compound  method  remark  result
junction between AlGaSb (Al fraction 0.4375) and In0.625Ga0.375As0.8125Sb0.1875, coherently strained to (001)-oriented InAs  ML-HSE06+SOC  this method failed a lab check  barrier height for electrons going from Al0.4375Ga0.5625Sb to In0.625Ga0.375As0.8125Sb0.1875 -1.18 eV
junction between Hg0.375Zn0.625S0.625Se0.375 and In0.3125Al0.5Ga0.1875P, coherently strained to (110)-oriented GaAs0.6P0.4  ML-HSE06+SOC  this method failed a lab check  barrier height for electrons going from Hg0.375Zn0.625S0.625Se0.375 to In0.3125Al0.5Ga0.1875P 0.70 eV
In0.625Al0.375As0.8125Sb0.1875/ZnTe on AlSb(001)  ML-HSE06+SOC  this method failed a lab check  barrier height for electrons going from In0.625Al0.375As0.8125Sb0.1875 to ZnTe 1.08 eV
Zn0.1875Cd0.8125Te/MgTe on CdTe(001)  ML-HSE06+SOC  this method failed a lab check  barrier height for electrons going from Zn0.1875Cd0.8125Te to MgTe 0.96 eV
junction between ZnCdSe (Zn fraction 0.6875) and InAlAs (In fraction 0.375), coherently strained to (001)-oriented Zn0.875Cd0.125Se  ML-HSE06+SOC  this method failed a lab check  barrier height for electrons going from Zn0.6875Cd0.3125Se to In0.375Al0.625As 0.52 eV
junction between InGaAs (In fraction 0.375) and In0.1875Ga0.8125As0.1875P0.8125, coherently strained to (001)-oriented GaAs  ML-HSE06+SOC  this method failed a lab check  barrier height for electrons going from In0.375Ga0.625As to In0.1875Ga0.8125As0.1875P0.8125 0.57 eV
junction between AlGaAs (Al fraction 0.5) and Al0.75Ga0.25As0.5625P0.4375, coherently strained to (001)-oriented AlAs0.75P0.25  ML-HSE06+SOC  this method failed a lab check  barrier height for electrons going from Al0.5Ga0.5As to Al0.75Ga0.25As0.5625P0.4375 -0.30 eV
junction between AlSb and AlGaN (Al fraction 0.875), coherently strained to (0001)-oriented GaN  ML-HSE06+SOC  this method failed a lab check  barrier height for electrons going from AlSb to Al0.875Ga0.125N 0.87 eV
In0.125Al0.375Ga0.5N/Al0.1875Ga0.8125N on GaN(10−10)  ML-HSE06+SOC  this method failed a lab check  barrier height for electrons going from In0.125Al0.375Ga0.5N to Al0.1875Ga0.8125N 0.15 eV
InAs0.0625P0.9375/In0.1875Al0.8125As0.5625Sb0.4375 on InP(001)  ML-HSE06+SOC  this method failed a lab check  barrier height for electrons going from InAs0.0625P0.9375 to In0.1875Al0.8125As0.5625Sb0.4375 0.71 eV
junction between AlGaN (Al fraction 0.375) and In0.0625Al0.625Ga0.3125N, coherently strained to (10−10)-oriented GaN  ML-HSE06+SOC  this method failed a lab check  barrier height for electrons going from Al0.375Ga0.625N to In0.0625Al0.625Ga0.3125N 0.07 eV
junction between InGaAs (In fraction 0.25) and InGaSb (In fraction 0.1875), coherently strained to (001)-oriented GaAs  ML-HSE06+SOC  this method failed a lab check  barrier height for electrons going from In0.25Ga0.75As to In0.1875Ga0.8125Sb 0.30 eV